Task: estimate the ML-r2SCAN+rVV10 result for a cubic Mg2Ge(111)/tetragonal Ba2OTe(001) stack (remark: this method failed a lab check).
Answer: work of separation 0.5 J/m²

Task: estimate the ML-r2SCAN+rVV10 result for Be8SeS3Cl8 in Ibam.
Answer: predicted E_g 4.4 eV

Task: estimate the ML-DD-RSH-CAM result for the point defect Zn_In in In2Li2Se3S in C2 (remark: further charges may be stable).
Answer: acceptor ionization energy (0/-) 0.9 eV

Task: estimate the ML-DFT-r2SCAN result for Ru4Ni15V in R-3m.
Answer: B_0 234 GPa

Task: estimate the ML model of a dielectric-dependent hybrid + spin-orbit coupling result for a BaTi0.5Ge0.5O3/La0.5Y0.5Al0.25Sc0.75O3 heterostructure on a (001) K0.5Ag0.5NbO3 substrate (remark: this method failed a lab check).
Answer: ΔE_c (second layer relative to the first layer) 2.0 eV

Q: What does ML-DFT-r2SCAN give for Hf3Pb2S8 in Pbam?
A: The shear elastic modulus is 21 GPa.

Task: estimate the ML-DFT-r2SCAN result for the (110) surface of Li3InP2 in I-42d.
Answer: ionisation energy 4.5 eV

Task: estimate the ML-DFT-r2SCAN result for amorphous Al68B22Hf10 oxide (remark: a learned potential made the glass).
Answer: low-frequency dielectric constant 8

Q: What does ML-r2SCAN+rVV10 give for amorphous Si0.84Al0.16O0.642N0.852 (remark: a learned potential made the glass)?
A: The Young's modulus E is 183 GPa.

Task: estimate the ML-r2SCAN+rVV10 result for amorphous (SiO2)0.6(Na2O)0.219(SrO)0.15(Y2O3)0.031 (remark: a learned potential made the glass).
Answer: Young's modulus E 57 GPa

Task: estimate the ML-DFT-r2SCAN result for ZnMg2Te3 in C2/m.
Answer: B_0 37 GPa

Task: estimate the ML-DFT-r2SCAN result for BaMoO2 in Imm2.
Answer: shear elastic modulus 55 GPa

Q: What does ML-DFT-r2SCAN give for the (11-20) surface plane of PtMnGe in P-62m?
A: The work function Φ is 4.5 eV.

Q: What does ML-r2SCAN with HSE06 band edges give for Sc3RuC4/AlGaN2(000-1) (remark: this method failed a lab check)?
A: The Schottky barrier height for electrons is 1.4 eV.

Task: estimate the ML-DFT-HSE06 result for Bi2FeTe5 in Pm.
Answer: predicted E_g 0.0 eV

Task: estimate the ML-r2SCAN+rVV10 result for Al3Zn2Sb3S2 in Cmc2_1.
Answer: B_0 60 GPa

Task: estimate the ML-r2SCAN, quasi-harmonic to first order result for Ga2Zn5Ti2N4 in Pmmm.
Answer: direction-averaged linear expansion coefficient α_L(300 K) computed with the r2SCAN functional 13 10⁻⁶/K

Task: estimate the ML-DFT-r2SCAN result for a dilute Mn dopant in Fe in P6_3/mmc.
Answer: heat of solution ΔH_sol from the pure element 0.2 eV

Q: What does ML-DFT-r2SCAN give for Cu9KSi4 in I4/mcm?
A: The B_0 is 124 GPa.

Task: estimate the ML-r2SCAN+rVV10 result for the (0001) surface of KLaO2 in P63/mmc.
Answer: surface energy 0.7 J/m²

Q: What does ML-r2SCAN+rVV10 give for IrNaF6 in R-3m?
A: The CBM effective mass is 28 mₑ.

Task: estimate the ML-r2SCAN with HSE06's shift result for amorphous (SiO2)0.674(ZrO2)0.221(P2O5)0.105 (remark: a learned potential made the glass; this method failed a lab check).
Answer: predicted Tauc gap 6.0 eV

Q: What does ML-r2SCAN+rVV10 with HSE06 band edges give for 1L-WSe2/NiTe2 (remark: this method failed a lab check)?
A: The Schottky barrier height for electrons is 1.1 eV.

Q: What does ML-DFT-r2SCAN give for Sr2CuGa10 in I4/mmm?
A: The ħω_p is 4.8 eV.